formula & symmetry & case & functional & remark & result \\
\hline
melt-quenched amorphous AlSiO$_x$ (Al:Si = 80:20) & - & - & an ML model of a learned potential & - & density (d) 2.8 g/cm3 \\
BaSiP$_2$O$_8$ & C2/m & interstitial O (O$_\text{i}$) & ML-HSE06 & further charges may be stable & (0/+) defect level above the top of the valence band 1.3 eV \\
(111)-oriented InSc$_3$Se$_6$ surface & Ia$\bar{3}$ & - & ML-r²SCAN & - & ionisation energy 5.9 eV \\
SnGe$_2$Bi$_6$O$_{15}$ & P2$_1$ & - & ML-r²SCAN & - & ε$_s$ 30 \\
BTaO4 & I41md & - & ML-r2SCAN+rVV10 & - & E$_{form}$ -2.8 eV per atom \\
Sc5Bi4Se & I4/m & (130) surface & an ML model of the study of adsorption in HSE06 (starting from r2SCAN's structures) & - & energy of adsorption of CO from the Heyd–Scuseria–Ernzerhof (HSE06) functional -0.8 eV \\
ordered Hf$_3$Mo$_{0.25}$W$_{0.75}$N$_6$ & P1 & - & ML-HSE06 & - & electronic contribution to the dielectric constant 8 \\
TlGaCr2Se6 & P-1 & - & ML-r2SCAN+U & - & bulk elastic modulus 31 GPa \\
In$_2$YTe$_4$ & R$\bar{3}$m & - & ML-r²SCAN & - & ω$_p$ 2.4 eV \\
BiGaTeO6 & P-31c & - & ML-r²SCAN & - & electron band mass 0.5 m0 \\
PdPt2S3 & Pmmm & at 300 K & ML-r²SCAN & - & phonon thermal conductivity of the isotopically pure crystal 50 W/m-K \\
CuZn(110)/zinc blende-type SiC(110) stack & - & - & ML-r2SCAN+rVV10 with HSE06 band edges & - & electron Schottky barrier 0.7 eV \\
CdRa$_2$F$_6$ & P2$_1$/c & - & ML-HSE06 & - & predicted band-gap energy 6.8 eV \\
Li$_2$GeO$_3$ & Pmmn & - & ML-r2SCAN+U+rVV10 & - & bulk elastic modulus 80 GPa \\
V$_2$Sr$_2$O$_7$ & C2/m & - & ML-r²SCAN & - & electronic contribution to the dielectric constant 3.3 \\
Pd$_3$Gd$_2$La$_2$SrO$_{13}$ & P2$_1$/c & - & ML-r²SCAN & - & bulk elastic modulus 160 GPa \\
HgLaSbTe & R3m & (11-20) surface & ML-r²SCAN & - & ionisation energy 4.5 eV \\
In$_{32}$Sc$_{15}$BiO$_{72}$ & P3 & - & ML-HSE06 & - & E$_{form}$ -2.2 eV per atom \\
HfCr4MoRhW & I4mm & - & ML-r²SCAN & - & ω$_p$ 3.1 eV \\
Sc(0001)/KBr(001) stack & - & - & ML-r2SCAN+rVV10 & this method failed a lab check & work of separation (WoS) 0.4 J/m^2 \\
bilayer SrHI & - & - & ML-r2SCAN+rVV10 & this method failed a lab check & interlayer separation energy 0.25 J/m^2 \\
(111)-oriented In$_3$Ag$_2$Mg surface & P$\bar{4}$m2 & - & ML-r²SCAN & - & E$_{vac}$ − E$_F$ 4.0 eV \\
GaZrCs$_3$Te$_5$ & Aea2 & - & ML-HSE06 & - & predicted band-gap energy 1.8 eV \\
RbLiZnH4 & P21/m & - & ML-r²SCAN & - & electron band mass 0.8 m0 \\
NiMg3Te4 & P-43m & at 300 K & ML-r²SCAN & - & phonon thermal conductivity of the isotopically pure crystal 6 W/m-K \\
Os(0001)/ZnO(11$\bar{2}$0) stack & - & - & ML-r2SCAN+rVV10 with HSE06 band edges & - & electron Schottky barrier 0.2 eV \\
LaSnTaO6 & P312 & - & ML-r²SCAN & - & ε$_s$ 21 \\
CdMg$_3$OHSe$_3$Cl & P2$_1$/m & - & ML-HSE06+D3 & - & predicted band-gap energy 2.6 eV \\
melt-quenched amorphous In–As–Te–Se (30 at.% In, 9 at.% As, 8 at.% Te and 53 at.% Se) & - & - & ML-r²SCAN & a learned potential made the glass & static k value 19 \\
melt-quenched amorphous TaZnTiO$_x$ (Ta:Zn:Ti = 51:29:20) & - & - & ML-r2SCAN+rVV10 & a learned potential made the glass & mass per unit volume 6.7 g/cm3 \\
crystalline Al$_3$Sc on an amorphous ZrO$_2$ substrate & - & - & ML-r²SCAN & a learned potential made the glass; this method failed a lab check & effective work function 3.6 eV \\
amorphous Ge0.6Er0.4O1.1N0.47 on 4H-SiC & - & - & ML-r2SCAN with hybrid band edges & a learned potential made the glass; this method failed a lab check; 4f levels left out & electron injection barrier -0.1 eV \\